Predictions of a model fitted to DFT (not calculations)

With ML-r2SCAN, we obtain for MoCr4Al (F-43m) an interband ε2 (5 eV) of 11.7. Calculations on F on S's site in HfS3 (P21/m) with ML-HSE06 (remark: further charges may be stable) yield a transition level below conduction band (+1/0) of 0.08 eV. Calculations on Dy3ZrPd4B16 (C2/m) with ML-r2SCAN yield a density of 7.91 g/cm³. With ML-DD-RSH-CAM, we obtain for an oxygen-site vacancy (VO) in C20H14O2 (P-1) (remark: further charges may be stable) a transition level below conduction band (+1/0) of 3.10 eV.